Within ML-DFT-r2SCAN, cubic Ca6La2Si2NF7 (Fm-3m, #225) is found to have a hole DOS effective mass of 3.3 m₀. orthorhombic ordered YBr1.5Cl1.5 (Fdd2, #43) was studied in ML-r²SCAN+rVV10, where its hole DOS effective mass equals 4 m₀. Within ML-DFT-r2SCAN, orthorhombic ScTi2O4N (Cmcm, #63) is found to have a hole DOS effective mass of 2.4 m₀. Within ML-DFT-r2SCAN, monoclinic SnCu4(SeO3)4Br2 (P2/m, #10) is found to have a hole DOS effective mass of 6 m₀. Within ML-r²SCAN+U+rVV10, monoclinic TlPbTiCl5 (C2/c, #15) is found to have a hole DOS effective mass of 7 m₀. monoclinic Na3HSe2O8 (C2/m, #12) was studied in ML-DFT-r2SCAN, where its hole DOS effective mass equals 9 m₀. monoclinic SrCaGeS3O11 (C2/c, #15) was studied in ML-DFT-r2SCAN, where its hole DOS effective mass equals 9 m₀. Within ML-r²SCAN+U, La2AlCrO6 (P21/c) is found to have a hole DOS effective mass of 4 m₀. tetragonal Sr4OF6 (P4_2/nmc, #137) was studied in ML-DFT-r2SCAN, where its hole DOS effective mass equals 26 m₀. Within ML-DFT-r2SCAN, trigonal Au3Si4P4H (P3_121, #152) is found to have a hole DOS effective mass of 1.2 m₀. Within ML-DFT-r2SCAN, rhombohedral CsLiLu2S5 (R-3, #148) is found to have a hole DOS effective mass of 2.2 m₀. Within ML-DFT-r2SCAN, Fr2TiPb2SO7 (P-3m1) is found to have a hole DOS effective mass of 5 m₀. orthorhombic Ga2S3 (Imm2, #44) was studied in ML-DFT-r2SCAN, where its hole DOS effective mass equals 2.5 m₀. monoclinic Cr6(As3O10)(As2O7)2 (P2_1/m, #11) was studied in ML-r²SCAN+U, where its hole DOS effective mass equals 6 m₀. Within ML-r²SCAN+rVV10, Cs2Rb4Ba2Sr3Cu4O12 (R3m) is found to have a hole DOS effective mass of 10 m₀. monoclinic PbHg2S4 (Cc, #9) was studied in ML-DFT-r2SCAN, where its hole DOS effective mass equals 2.1 m₀.